Estimates, from a fitted model

Table. ML-estimated bulk modulus [gigapascals].
NaLaSi2O6 [C2/c] 88
ClO 6.7
RbCa2Te3 26.4
CuGe2O7Sr2 87
Bi3K 31.5
TcAgSe4 47.0
NiCe0.85Y0.15O2.925 178
Ba1.8Sr0.2Sc2B4O11 [C2/c] 92